Learned estimates of DFT results for real and hypothetical materials:

an ML model of the study of a defect (r2SCAN, against HSE06's band edges) run on Ga4SnO8 (C2/m), interstitial F (remark: further charges may be stable) finished: defect's formation energy in mid-gap, under the growth that favours it = 2.17 eV
ML-r2SCAN meta-GGA run on Pt3Pd2Ag (No. 65) finished: formation energy = -0.01 eV/atom
ML-r2SCAN meta-GGA run on Y5Ir3O12 (No. 189), neutral Y vacancy, Y-rich growth conditions finished: formation energy = 8.43 eV
ML-r2SCAN meta-GGA run on amorphous Co33Fe40B15Sn12 (remark: a learned potential made the glass) finished: density = 7.98 g/cm³
an ML model of a dielectric-dependent hybrid with spin–orbit coupling run on KTa0.25Nb0.75O3/NaSbO3 heterojunction, (001) orientation, at the in-plane lattice constant of SrTiO3 (remark: this method failed a lab check) finished: electron barrier from the first layer into the second = -0.44 eV
ML-r2SCAN meta-GGA run on Hf4NiP (Pc) finished: phonon-limited resistivity at 300 K = 97 μΩ cm
ML-r2SCAN meta-GGA run on CsLiPbF6 (No. 149) finished: electronic permittivity by r2SCAN = 2.08
ML-r2SCAN meta-GGA run on melt-quenched amorphous P0.55W0.29Si0.16O2.56 (remark: a learned potential made the glass) finished: static dielectric constant = 6.79
ML-r2SCAN meta-GGA run on Hf4Mo7C9N2 (Immm) finished: phonon-limited resistivity at 300 K = 53 μΩ cm
ML-r2SCAN meta-GGA run on NbNi12Ge3 (P4/mmm), (001) surface finished: adsorption energy of S by r2SCAN = -2.76 eV
ML-r2SCAN meta-GGA run on EuSc(BO3)2 (No. 148) finished: mean electron effective mass = 9.7 m_e
ML-r2SCAN+rVV10, quasi-harmonic to first order run on MgCd3O4 (No. 215) finished: mean linear thermal expansion at 300 K by r2SCAN = 2.5 10⁻⁶/K